Calculated results with some random noise added

The V_Ca defect adjacent to one La atom in place of a host Ca atom in fluorite CaF2 was studied in approximate HSE06 (remark: the host may rearrange around La_Ca–v_Ca(+1)), where its transition level above valence band (+1/0) equals 1.3 eV. The O vacancy beside substitutional N on the O sublattice in β-Ga2O3 was studied in approximate HSE06, where its energy of the +1/-1 transition above the valence band top equals 3.32 eV. Within approximate HSE06, the Al_Y-O_i complex in bixbyite Y2O3 is found to have a location of ε(0/-2) above the valence band edge of 3.42 eV. Within approximate HSE06, a complex of a C_O substitution and a vacant O site in α-Al2O3 (remark: C_O–v_O(+6) can rearrange into a lower defect; the host may rearrange around C_O–v_O(+6); C_O–v_O(+6) may not be converged; C_O–v_O(+5) can rearrange into a lower defect; C_O–v_O(+5) may not be converged) is found to have a transition level above valence band (+6/+5) of 1.23 eV. A nearest-neighbor pair of a Mo vacancy and an O atom occupying a S site in 2H-MoS2 (space group P63/mmc) was studied in approximate HSE06 (remark: O_S–v_Mo(-3) may not be converged; at or just beyond a band edge in HSE06), where its thermodynamic -2/-3 level above the valence band equals 1.75 eV. A complex of a B atom occupying a N site and a vacancy on the N site in hexagonal BN was studied in approximate HSE06, where its transition level above valence band (+1/0) equals 2.1 eV. Y substituting for Zr paired with Y in place of one Zr atom in zircon, ZrSiO4 was studied in approximate HSE06, where its transition level above valence band (0/-1) equals 1.05 eV. The H_i defect adjacent to the Sc monovacancy in cubic Sc2O3 (space group Ia-3) was studied in approximate HSE06, where its transition level for 0/-2 relative to the VBM equals 1.55 eV. B substituting for Ga paired with Mn at a site normally held by Ga at nearest-neighbour distance in alpha-GaN was studied in approximate HSE06, where its transition level for +1/0 relative to the VBM equals 0.64 eV. Substitutional F on the C site and the As-on-Si substitution on neighbouring sites in 4H-SiC was studied in approximate HSE06 (remark: at or just beyond a band edge in HSE06), where its 0/-1 charge-state transition energy above the VBM equals 3.15 eV. Within approximate HSE06, a vacant O site immediately neighbouring Li on the Mg sublattice in B1 MgO is found to have a thermodynamic 0/-1 level above the valence band of 4.53 eV. The C_O-F_i pair in monoclinic ZrO2 (space group P21/c) was studied in approximate HSE06 (remark: C_O–F_i(+4) can rearrange into a lower defect; C_O–F_i(+3) can rearrange into a lower defect; C_O–F_i can rearrange into a lower defect), where its +4/+3 ionization level above the VBM equals 2.32 eV. Ca on Hf's site next to interstitial Cu in monoclinic HfO2 was studied in approximate HSE06, where its thermodynamic +2/+1 level above the valence band equals 0.56 eV. The O monovacancy immediately neighbouring a vacancy left by a missing O atom in HfSiO4 (space group I41/amd) was studied in approximate HSE06, where its ε(+4/+2) − E_V equals 3.2 eV. Within approximate HSE06, the P_C-Sn_C pair in C (space group Fd-3m) (remark: P_C–Sn_C(-1) may not be converged) is found to have a ε(+1/-1) referenced to the valence band edge of 4.05 eV. Within approximate HSE06, Cu vacancy in Cu2O (space group Pn-3m) (remark: the host may rearrange around v_Cu(0)) is found to have an energy of the 0/-1 transition above the valence band top of 0.82 eV. Substitutional C on the N sublattice in Si2N2O (space group Cmc21) was studied in approximate HSE06, where its (+1/0) level measured from the valence band maximum equals 0.47 eV. Within approximate HSE06, Hf in place of one Si atom beside substitutional C on the Si sublattice in β-Si3N4 (space group P63/m) is found to have an energy of the -2/-3 transition above the valence band top of 4.28 eV. Within approximate HSE06, the As-on-Si substitution and an empty Si lattice site side by side in zinc-blende SiGe (an ordered alloy) (remark: As_Si–v_Si(+1) can rearrange into a lower defect; at or just beyond a band edge in HSE06) is found to have a location of ε(+2/+1) above the valence band edge of -0.45 eV. Within approximate HSE06, a complex of Ga at an Al site and a vacancy on the Al site in w-AlN (remark: Ga_Al–v_Al can rearrange into a lower defect) is found to have a ε(+1/0) − E_V of 0.98 eV. Within approximate HSE06, the Mg_Ga-V_P pair in 3C-GaP is found to have a (+2/0) level measured from the valence band maximum of 0.68 eV. Within approximate HSE06, interstitial O directly beside the P-on-Si substitution in α-quartz SiO2 (space group P3221) is found to have a position of the +1/0 level above the VBM of 2.88 eV. Within approximate HSE06, the Zn vacancy next to Cu at a site normally held by Zn in wurtzite ZnO (space group P63mc) is found to have an energy of the -1/-2 transition above the valence band top of 1.15 eV. Within approximate HSE06, the 1NN complex of S at a site normally held by Si with C on the Si sublattice in diamond cubic Si (space group Fd-3m) is found to have a thermodynamic charge transition level (+1/0) from the valence band of 0.43 eV.